Estimated by a model fitted to DFT

- SiC in P63mc, vacancy-mediated Zr diffusion, 4H, on C's site, paired with a vacancy of C, charge +2: ML-HSE06 migration energy 5.94 eV
- θ-Al2O3, Sc interstitial in charge state +3: surrogate HSE06 migration energy 1.1 eV
- zinc-blende InP, interstitial vanadium diffusion, q = 0: estimated DFT (r2SCAN) migration barrier 1.01 eV
- tetragonal ZrO2, Ca atom at an interstitial site carrying total charge +2: estimated r2SCAN migration barrier 2.05 eV